Estimated by a model fitted to DFT

We ran ML-predicted r²SCAN+rVV10 on ReO3-type UO<sub>3</sub>(110) covered by zinc-blende AgI(110) and found that its W<sub>sep</sub> is 0.28 J/m^2.
We ran ML-predicted r²SCAN+rVV10 on Fm-3m LaBi(100) on C2/m TaAs2(20-1) and found that its W<sub>sep</sub> is 1.4 J/m^2.
When Ga(010) on TiO2(100) (rutile structure) is calculated with ML-predicted r²SCAN+rVV10 (remark: this method failed a lab check: a work of adhesion's change between two substrates), the W<sub>sep</sub> is 0.53 J/m^2.
We ran ML-predicted r²SCAN+rVV10 on monoclinic As<sub>2</sub>Te<sub>3</sub>(100) covered by monoclinic AsS<sub>2</sub>(100) and found that its W<sub>sep</sub> is 0.31 J/m^2.
We ran ML-predicted r²SCAN+rVV10 on triclinic Ca<sub>2</sub>V<sub>2</sub>O<sub>7</sub>(001) covered by tetragonal Pt<sub>2</sub>Si(100) (remark: this method failed a lab check: work of separation) and found that its W<sub>sep</sub> is 0.86 J/m^2.
When hexagonal MoP(0001) covered by tetragonal TaO<sub>2</sub>(100) is calculated with ML-predicted r²SCAN+rVV10, the W<sub>sep</sub> is 3.18 J/m^2.
We ran ML-predicted r²SCAN+rVV10 on orthorhombic BaCu<sub>2</sub>S<sub>2</sub>(100) covered by body-centered cubic V(110) (remark: this method failed a lab check: work of separation) and found that its W<sub>sep</sub> is 3.36 J/m^2.
We ran ML-predicted r²SCAN+rVV10 on hexagonal WSe<sub>2</sub>(0001) covered by trigonal Ag<sub>2</sub>BaS<sub>2</sub>(0001) and found that its W<sub>sep</sub> is 0.5 J/m^2.
We ran ML-predicted r²SCAN+rVV10 on CaCu5-type YCo<sub>5</sub>(0001) covered by hexagonal NbAu<sub>2</sub>(11-20) and found that its W<sub>sep</sub> is 4.25 J/m^2.
When Pm-3n Mo3Si(111) on P-3m1 Pr2O2Se(0001) is calculated with ML-predicted r²SCAN+rVV10 (remark: this method failed a lab check: work of separation), the W<sub>sep</sub> is 2.39 J/m^2.
We ran ML-predicted r²SCAN+rVV10 on the Rh(001)/Ti-terminated Ti<sub>2</sub>SnC(0001) interface (remark: this method has passed no lab check, and failed one on pairs that react) and found that its W<sub>sep</sub> is 6.25 J/m^2.
We ran ML-predicted r²SCAN+rVV10 on cubic LaSe(100) covered by rhombohedral MoB<sub>2</sub>(10-11) and found that its W<sub>sep</sub> is 2.27 J/m^2.
We ran ML-predicted r²SCAN+rVV10 on hexagonal LiO(0001) covered by rhombohedral ScCl<sub>3</sub>(0001) and found that its W<sub>sep</sub> is 0.3 J/m^2.
When anticotunnite Cs<sub>2</sub>S(001) covered by AlB2-type ThNi<sub>2</sub>(10-11) is calculated with ML-predicted r²SCAN+rVV10 (remark: this method failed a lab check: work of separation), the W<sub>sep</sub> is 0.81 J/m^2.
When B2 TbZn(110) covered by hexagonal ZrB<sub>2</sub>(10-11) is calculated with ML-predicted r²SCAN+rVV10, the W<sub>sep</sub> is 2.8 J/m^2.
When tetragonal AuI(001) covered by cubic antiperovskite Na<sub>3</sub>OCl(110) is calculated with ML-predicted r²SCAN+rVV10, the W<sub>sep</sub> is 0.37 J/m^2.
When orthorhombic Ca<sub>2</sub>Sn(001) covered by CsCl-type TiTc(100) is calculated with ML-predicted r²SCAN+rVV10 (remark: this method failed a lab check: work of separation), the W<sub>sep</sub> is 2.37 J/m^2.
We ran ML-predicted r²SCAN+rVV10 on Be(0001) on AlN(11−20) (wurtzite structure) (remark: this method failed its lab check) and found that its W<sub>sep</sub> is 1.76 J/m^2.
We ran ML-predicted r²SCAN+rVV10 on rhombohedral Th<sub>3</sub>N<sub>4</sub>(0001) covered by tetragonal Hf<sub>2</sub>Si(001) (remark: this method failed a lab check: work of separation) and found that its W<sub>sep</sub> is 2.94 J/m^2.
When the Al(111)/ReB<sub>2</sub>(10−10) interface is calculated with ML-predicted r²SCAN+rVV10 (remark: this method has passed no lab check, and failed one on pairs that react), the W<sub>sep</sub> is 3.5 J/m^2.
We ran ML-predicted r²SCAN+rVV10 on the Na(110)/layered boron nitride-type BN(0001) interface (remark: this method failed its lab check) and found that its W<sub>sep</sub> is 0.19 J/m^2.
We ran ML-predicted r²SCAN+rVV10 on orthorhombic RuSb<sub>2</sub>(110) covered by cubic ScPtSb(110) and found that its W<sub>sep</sub> is 1.59 J/m^2.
We ran ML-predicted r²SCAN+rVV10 on InSe(0001) (P6<sub>3</sub>/mmc) covered by orthorhombic Ru<sub>5</sub>Si<sub>3</sub>(010) (remark: this method failed a lab check: work of separation) and found that its W<sub>sep</sub> is 0.82 J/m^2.
When pyrochlore Bi<sub>2</sub>Ru<sub>2</sub>O<sub>7</sub>(110) covered by cubic ScAl<sub>3</sub>(110) is calculated with ML-predicted r²SCAN+rVV10, the W<sub>sep</sub> is 4.07 J/m^2.